# Predictions of a model fitted to DFT for known or invented materials (not simulated directly)

ML-r²SCAN run on orthorhombic Zn₂GaNbN₄ (#31) finished: gap slope with pressure = 8 meV/GPa